{"compound": "BeSiAsP", "space_group": "Cc", "system": "Ti on Si's site", "method": "an ML model of the study of a defect (r2SCAN, against HSE06's band edges)", "remark": "further charges may be stable", "ΔHf of the defect at EF = E_VBM + Eg/2 in its most favorable growth limit [eV]": 1.79}
{"compound": "AuCu contact on AlSb (110)", "method": "ML-r²SCAN", "specific interfacial energy [J/m²]": 0.43}
{"compound": "La₀.₅Y₀.₅GaO₃/Ca₀.₅Pb₀.₅Hf₀.₂₅Ge₀.₇₅O₃ heterojunction on NaNbO₃(001)", "method": "an ML model of a dielectric-dependent hybrid + SOC", "remark": "this method failed a lab check", "ΔEv (La₀.₅Y₀.₅GaO₃ relative to Ca₀.₅Pb₀.₅Hf₀.₂₅Ge₀.₇₅O₃) [eV]": -1.17}
{"compound": "AsSbS₃", "space_group": "Pnma, no. 62", "system": "(As_Sb + Sb_As) defect complex, charge: 0", "method": "ML-r2SCAN+rVV10", "formation energy of a close antisite pair [eV]": 0.12}